Neural-network predictions for real and hypothetical materials (not first-principles results).

Co2RhIn (space group Fm-3m) by ML-r²SCAN (remark: probably metallic, and in good metals electrons carry most of the heat) -> glass limit of κ_lat 0.9 W/(m K)